formula & symmetry & case & functional & ionization energy [eV] \\
\hline
spinel ZnSc$_{2}$O$_{4}$(110) surface & - & - & ML-PBEsol & 5.43 \\
Y$_{2}$O$_{3}$(21-34) surface & R-3 & - & ML-r2SCAN & 4.64 \\
KTiTaO$_{5}$(001) surface & Pnma & - & ML-r²SCAN+rVV10 & 5.94 \\
Li$_{2}$Sn$_{2}$O$_{5}$(100) surface & Imm2 & - & ML-r2SCAN & 6.42 \\
Mg$_{2}$CdTe$_{3}$(10-10) surface & P3m1 & - & ML-r²SCAN+rVV10 & 5.89 \\
Ni8Ge2S7O33 & Cmcm & (112) surface & ML-r²SCAN+U+rVV10 & 7.45 \\
HfO$_{2}$(11-1) surface & P2$_{1}$/c & - & ML-r²SCAN+rVV10 & 6.89 \\
Sc4N3H3 & P-3m1 & (01-12) surface & ML-r2SCAN & 4.02 \\